ML estimates for known or invented materials (not calculations):

We ran ML-DFT-r2SCAN on the (21-31) facet of Y2Ru3Ni (R-3m, #166) and found that its surface energy is 1.96 J/m². We ran ML-r2SCAN+rVV10 on Sr2MgCl6 (P-3, #147) and found that its estimated band gap is 5.99 eV. We ran ML-r2SCAN+rVV10 with HSE06 band edges on the IrTe2/ML BiOBr junction (remark: this method failed a lab check) and found that its electron barrier is 0.17 eV. We ran ML-HSE06 + SOC on In0.3125Al0.6875As/In0.6875Ga0.3125As on GaAs(001) (remark: this method failed a lab check) and found that its hole barrier from the first layer into the second is -0.47 eV. When interstitial F in SrF2 (P42/mnm) is calculated with ML-DFT-HSE06 (remark: further charges may be stable), the transition level above valence band (0/-1) is 1.90 eV. We ran ML-RPBE on the (011) surface of Fe2Ge2In (P1) and found that its adsorption energy of H by RPBE is -0.14 eV. When Sr0.5Ca0.5HfO3/BaTiO3 on SrTiO3(001) is calculated with an ML model of a dielectric-dependent hybrid + SOC (remark: this method failed a lab check), the electron barrier from the first layer into the second is -2.52 eV. We ran ML-r2SCAN+rVV10 on the (100) facet of K13In3P12 (I-42d, #122) (from the bulk band edges) and found that its ionization potential is 2.79 eV. We ran ML-DFT-r2SCAN on Ba16Sc3Al21Zn32Ga8 (Pm) and found that its estimated band gap is 0.00 eV. We ran ML-r2SCAN, quasi-harmonic to first order on scheelite-type calcium selenate and found that its mean linear thermal expansion at 300 K by r2SCAN is 13.8 10⁻⁶/K. We ran ML-DFT-r2SCAN on an isolated Al solute atom in hafnium metal (P6_3/mmc, #194) and found that its heat of solution from its element is -0.63 eV. When the In0.25Al0.375Ga0.375As/InAsP (P fraction 0.125) interface, coherently strained to (001)-oriented In0.875Al0.125As is calculated with ML-HSE06 + SOC (remark: this method failed a lab check), the electron barrier from the first layer into the second is -0.47 eV.